monoclinic C7H13CuN6 (No. 11) was studied in ML-r²SCAN+rVV10, where its hole mass equals 7.0 m_e. Within ML-r²SCAN, trigonal La6Ge3S14 (No. 143) is found to have an estimated band gap of 1.52 eV. Within ML-r²SCAN+rVV10 with HSE06 band edges, the Fm-3m Co(111)/F-43m ZnSe(100) interface (remark: this method failed a lab check) is found to have an electron barrier of 1.42 eV. Within ML-r²SCAN+rVV10 with HSE06 band edges, Cd(0001) bonded to LiF(001) (rock salt type) is found to have an electron barrier of 5.93 eV. Te-Si-In glass (32 at.% Si and 19 at.% In, balance Te) was studied in ML-r²SCAN (remark: a learned potential made the glass), where its static dielectric constant equals 17.4. the a-P0.9Dy0.1O2.4/GaN interface was studied in ML-r²SCAN with hybrid band edges (remark: a learned potential made the glass; this method failed a lab check; 4f levels left out), where its electron barrier equals 4.82 eV. Within ML-r²SCAN with HSE06 band edges, a substitutional Dy impurity at the Mg site in tetragonal Cu2MgO4 (No. 88) (remark: further charges may be stable; 4f levels left out) is found to have a transition level above valence band (+1/0) of 2.03 eV. Within ML-r²SCANh, CuAl3TeS4 (P1) is found to have an electronic permittivity of 5.33.